Machine-learning estimates, not calculations

At the ML-estimated HSE06 level, vacancy-assisted Cd on C sites (with V_C) in the 0 charge state in SiC (space group P63mc) (4H) shows a kinetic barrier to long-range diffusion of 5.06 eV. At the ML-estimated HSE06 level, Ba in place of one Hf atom paired with Sr in place of one Hf atom in monoclinic HfO2 (space group P21/c) shows a fixed-charge binding energy (q = 0) of 1.71 eV. According to estimated HSE06, a complex of the B monovacancy and Ni at an interstitial site at nearest-neighbour separation in cubic BN (remark: shallow levels aren't counted) has a depth of the 0/-1 level below the CBM of 3.73 eV. According to estimated HSE06, a complex of N at an O site and Se replacing an O atom in monoclinic Ga2O3 (remark: shallow levels aren't counted) has a transition level above valence band (+1/-1) of 2.54 eV. At the ML-HSE06 level, Sn replacing a Si atom next to Y replacing a Si atom in α-quartz SiO2 (remark: shallow levels aren't counted) shows a transition level above valence band (+1/0) of 1.07 eV. At the ML-estimated HSE06 level, Be on Al's site next to Mg on Al's site in α-Al2O3 (remark: shallow levels aren't counted) shows a location of ε(0/-1) above the valence band edge of 1.35 eV. According to ML-estimated HSE06, Sc on Zr's site next to a vacancy of Zr in monoclinic ZrO2 (remark: shallow levels aren't counted) has a -2/-3 charge-state transition energy above the VBM of 2.16 eV. At the ML-estimated r2SCAN level, Cr on interstitial sites in charge state +2 in AlN (wurtzite) shows an energy barrier for diffusion (excluding formation) of 2.4 eV. According to ML-predicted HSE06, Ti at a site normally held by In and S on the O sublattice side by side in bixbyite In2O3 (space group Ia-3) (remark: shallow levels aren't counted) has a transition level for +5/+3 relative to the VBM of 0.67 eV. According to surrogate HSE06, a complex of substitutional Ge on the Zr sublattice and N on the O site in Hf0.5Zr0.5O2 in hafnia's polar orthorhombic form, with Hf and Zr in alternate (001) planes has a charge-neutral pair binding energy of 0.63 eV.